Machine-learning estimates for real and hypothetical materials (not first-principles results)

Compound, Symmetry, Case, Theory, Remark, Ionization potential [eV]
MgCaO2, "Pmmn, No. 59", (021) surface, ML-r²SCAN, -, 4.55
praseodymium niobate (PrNbO4), "I41/amd, No. 141", (210) surface, ML-r²SCAN+rVV10, 4f levels left out, 7.23
SrCu2Se2, Fddd, (011) surface, ML-r²SCAN, -, 4.11
holmium orthovanadate (HoVO4), "Cm, No. 8", (201) surface, ML-r²SCAN+rVV10, 4f levels left out, 7.31
PbWS4, "P21212, No. 18", (101) surface, ML-r²SCAN+U, -, 5.85
zirconia (ZrO2), "C2/m, No. 12", (20-1) surface, ML-r²SCAN, -, 7.22
Mn2Zn2SnMo2O11, P4/mmm, (001) surface, ML-r²SCAN, -, 4.93
Sr4SnPbSe4S2, "P-4, No. 81", (110) surface, ML-r²SCAN+rVV10, -, 4.28
AgInHfS4, "Imma, No. 74", (001) surface, ML-r²SCAN+rVV10, -, 6.00
Ge26H22O2I6S16, P-1, (010) surface, ML-r²SCAN+rVV10, -, 5.56
barium tungstate (BaWO4), "I41/a, No. 88", (001) surface, ML-r²SCAN+rVV10, -, 7.19
silver aluminate (AgAlO2), "Fdd2, No. 43", (120) surface, ML-r²SCAN, -, 5.69
Rb2HfS4, Pbca, (010) surface, ML-r²SCAN+rVV10, -, 4.22
Li4HfS4, "Pnma, No. 62", (101) surface, ML-r²SCAN, -, 5.71
AgZnPS4, "Pna21, No. 33", (100) surface, ML-r²SCAN, -, 6.19
Na2CaGd2Ru2O10, "P1, No. 1", (100) surface, ML-r²SCAN, -, 4.02
NaSmS2, "R-3m, No. 166", (10-14) surface, ML-r²SCAN, 4f levels left out, 5.32
Li2YSbS4, Imma, (011) surface, ML-r²SCAN+rVV10, -, 4.98
ordered ZnI1.5Cl1.5, "C2, No. 5", (001) surface, ML-r²SCAN, -, 6.51
Ga2SiO5, "C2/c, No. 15", (100) surface, ML-r²SCAN, -, 7.69
AgGa2AsSe2, "I-4m2, No. 119", (001) surface, ML-r²SCAN+rVV10, -, 5.05
Sr2ZnSe3, "Pnma, No. 62", (013) surface, ML-r²SCAN+rVV10, -, 4.67
NiPtS2Cl2, "P-3m1, No. 164", (0001) surface, ML-r²SCAN+rVV10, -, 6.45
copper zirconate (CuZrO3), "R3m, No. 160", (01-18) surface, ML-r²SCAN+U+rVV10, -, 5.92
sodium yttrium chloride (Na3YCl6), "P21/c, No. 14", (001) surface, ML-r²SCAN, -, 7.50
Li2BaS2, "P-3m1, No. 164", (0001) surface, ML-r²SCAN, -, 4.76
NbCu2P3O12, "P21/c, No. 14", (011) surface, ML-r²SCAN+U, -, 7.83
LiDySb2TeSe4, "Pnma, No. 62", (001) surface, ML-r²SCAN+rVV10, 4f levels left out, 5.53
Ca2WO4F4, P21/m, (10-1) surface, ML-r²SCAN+rVV10, -, 6.91
SrPoO3, R-3, (0001) surface, ML-r²SCAN, -, 3.67
CsCdNpTe3, "Imm2, No. 44", (010) surface, ML-r²SCAN, -, 2.69
rubidium hexafluorohafnate (Rb2HfF6), "P-3m1, No. 164", (10-10) surface, ML-r²SCAN, -, 8.03